A fitted model's guesses for possibly hypothetical materials (not simulated directly).

1. Ba(OH)2 (Pnma), (100) surface, from the bulk band edges: ML-HSE06 ionization potential 5.71 eV
2. melt-quenched amorphous GeTeSe (atomic ratio Ge:Te:Se = 39:11:50): ML-r²SCAN (remark: a learned potential made the glass) static dielectric constant 13.8
3. ZrGeSi (Cmcm), (001) surface: ML-r²SCAN surface energy 1.36 J/m2
4. SrZr0.25Hf0.75O3/YLuO3 on KNbO3(001): an ML model of a dielectric-dependent hybrid + spin-orbit coupling (remark: this method failed a lab check) hole barrier from the first layer into the second -0.92 eV
5. crystalline Hf3YN4 on amorphous HfSiO4 with 4.5 O/nm² between them: ML-r²SCAN (remark: a learned potential made the glass) unrelaxed work of separation 3.63 J/m²
6. P4/nmm ZrSiSe(001) deposited on P4_2/mnm MgNb2O6(101): ML-r2SCAN+rVV10 with HSE06 band edges (remark: this method failed a lab check) electron barrier 0.63 eV
7. SrZnOS (P6_3mc): ML-r²SCAN electronic permittivity 4.35
8. Si2SeS3 (Cm), point defect Si_S, at the chemical potential limit most favorable to the defect: ML-r2SCAN with HSE06 band edges (remark: further charges may be stable) formation energy with Fermi level in mid gap 2.96 eV
9. Sc3Pt3CuInSn2 (Imm2), (101) surface: ML-r²SCAN surface energy 1.37 J/m2
10. Al, Ga at infinite dilution: ML-r²SCAN heat of solution from its element 0.30 eV
11. interface of Ca0.5Pb0.5TiO3 with K0.5Na0.5SbO3, coherently strained to (001)-oriented LaAlO3: an ML model of a dielectric-dependent hybrid + spin-orbit coupling (remark: this method failed a lab check) hole barrier from the first layer into the second 2.23 eV
12. amorphous Sn86Zr8Al6 oxide: ML-r2SCAN+rVV10 (remark: a learned potential made the glass) density 6.33 g/cm³
13. film of Pd(001) on TiO2(110) (rutile type): ML-r2SCAN+rVV10 (remark: this method failed a lab check) work of separation 1.23 J/m²
14. K2CuBr2Cl (P-1): ML-r2SCAN+rVV10 bulk modulus 19.5 GPa
15. I41/amd MoB(001) on Pnma GeS(100): ML-r2SCAN+rVV10 with HSE06 band edges (remark: this method failed a lab check) electron barrier 0.66 eV
16. BaSrMgSbAs (Cmc2_1): ML-GW (G0W0@r2SCAN) predicted band gap 1.72 eV
17. bilayer LuAsS4: ML-r2SCAN+rVV10 (remark: this method failed a lab check) work of separation 0.239 J/m²
18. P4/nmm InBi(001) deposited on Fm-3m BaSe(100): ML-r2SCAN+rVV10 with HSE06 band edges (remark: this method failed a lab check) electron barrier 1.67 eV
19. Sc2Re3Os (P6_3/mmc), (0001) surface: ML-r²SCAN work function 2.89 eV
20. DyRu3B2 (P6/mmm), (10-11) surface: ML-PBEsol work function 4.21 eV
21. P-3m1 HfSe2(0001)/C2/c BiO2(001) interface: ML-r2SCAN+rVV10 (remark: this method failed a lab check) work of separation 0.39 J/m²
22. SrIn(BO3)F2 (P6_3/m), neutral point defect Vac_O, oxygen-rich environment: ML-r²SCAN formation energy 4.90 eV
23. melt-quenched amorphous Hf–Si–Sc–O–N (17.3 at.% Hf, 12.7 at.% Si, 5.3 at.% Sc, 58.2 at.% O and 6.5 at.% N): ML-r2SCAN+rVV10 (remark: a learned potential made the glass) formation energy -3.23 eV/atom
24. Cu3Ag on amorphous HfO2 with 2 O/nm² between them: ML-r²SCAN (remark: a learned potential made the glass; this method failed a lab check) effective work function 4.71 eV